# Learned estimates of DFT results for known or invented materials

Tb5Ti18Te39 in Pma2, (1 1 1) slab by ML-DFT (r2SCAN) → surface formation energy 0.39 J m-2
Mn3As2 in C2/m, (2 0 -1) slab by ML-r2SCAN+rVV10 → surface formation energy 0.87 J m-2
PdPtCuGe2 in P4/nmm, (1 1 0) slab by ML-DFT (r2SCAN) → surface formation energy 0.97 J m-2
PrZr2Ir2 in C2/m, (3 1 1) slab by ML-r2SCAN+rVV10 → surface formation energy 1.67 J m-2